Rough figures, taken from calculations and perturbed at random

At the approximate HSE06 level, the S(O)-Fᵢ complex in monoclinic HfO₂ [P2₁/c] (remark: S_O–F_i(+6) can rearrange into a lower defect; S_O–F_i(+6) may not be converged; S_O–F_i(+5) can rearrange into a lower defect; the host may rearrange around S_O–F_i(+5); S_O–F_i(+5) may not be converged; S_O–F_i can rearrange into a lower defect) shows an E(5+/6+) - E_VBM of 0.11 eV.

According to approximate HSE06, the F(O)-Nb(Zr) complex in monoclinic ZrO₂ has a binding energy Eb (> 0 is attractive) for EF at midgap of 0.18 eV.